crystal & space group & functional & shear modulus [GPa] \\
\hline
monoclinic Tc$_2$Sn$_{15}$Pt$_3$O$_{25}$ & #6 & ML-r2SCAN+rVV10 & 40.9 \\